Source of all values: a machine-learned model estimating the named method's output, not calculations or measurements. Some random noise has been added.

When the nearest-neighbour pair of one Au atom in an interstitial position and the Mn interstitial in monoclinic HfO2 is treated with ML-HSE06, the pair stabilization energy (energy saved by combining two neutral defects into a neutral complex) is about 2.91 eV.
At the ML-HSE06 level, the binding energy (drop in energy from two distant neutral defects to one neutral pair) for Be substituting for Al with Mo on the Al sublattice as its nearest neighbour in Al2O3 (C2/m) is 2.9 eV.
Method: ML-HSE06; property: pair binding energy (neutral charge states, negative if unbound); structure: anatase TiO2 with the Ca-on-Ti substitution sitting right next to the Li_i defect; value: about 3.11 eV.
If ML-HSE06 is used for C at a site normally held by S adjacent to P on the Mo sublattice in monolayer MoS2 (remark: all defects neutral), the resulting pair binding energy is 2.33 eV.
In this work, the defect-pair binding energy (all species neutral, positive for attraction) for the nearest-neighbour pair of a single Ge atom replacing Al and the Ru_i defect in rhombohedral LaAlO3 at the ML-HSE06 level is 0.72 eV.
Note that the ML-HSE06 neutral-pair binding energy for the S_P substitutional defect and an interstitial O atom in adjacent positions in the zinc-blende GaP lattice is about 1.03 eV.
Modelling substitutional F on the S site adjacent to the N_S substitutional defect in zinc-blende ZnS (remark: all defects neutral) with ML-HSE06, one finds that the binding energy is 3.28 eV.
The ML-HSE06 result for the pairing energy (isolated neutral defects minus neutral pair, positive if bound) of a complex of an extra Pt atom between lattice sites and Se at a site normally held by O at nearest-neighbour separation in LaAlO3 (R-3c) is 0.5 eV.
As for Ni at a site normally held by Ga in the first coordination shell of an interstitial Au atom in GaN (remark: all defects neutral), the pairwise binding energy with ML-HSE06 comes out at 2.57 eV.
For the neutral-state binding energy for the As-on-O substitution in the first coordination shell of Ni at an interstitial site in β-Ga2O3, the ML-HSE06 value is 2.42 eV.
ML-HSE06 puts the pair binding energy (energy of the isolated neutral defects minus that of the neutral pair) for Cl at an interstitial site adjacent to the Co interstitial in 3C-SiC at 2.21 eV.
Estimated neutral binding energy (referenced to the two isolated neutral defects, positive if pairing is favoured) for the 1NN complex of substitutional Hf on the Ca site with one Cl atom in an interstitial position in CaF2 (Fm-3m) (ML-HSE06): about 8.0 eV.
System: substitutional In on the Ca site adjacent to the Nb_Ca substitutional defect in CaF2 (remark: all defects neutral); functional: ML-HSE06; pair binding energy: 0.6 eV.
Result for a complex of Zr at an interstitial site and the Te-on-N substitution at nearest-neighbour separation in wurtzite GaN (remark: all defects neutral), ML-HSE06 level, defect-defect binding energy: -0.4 eV.
The defect-pair binding energy (all species neutral, positive for attraction) for the nearest-neighbour configuration of the B_Be substitutional defect and the Zr_i defect in wurtzite BeO, according to ML-HSE06, is about 0.91 eV.
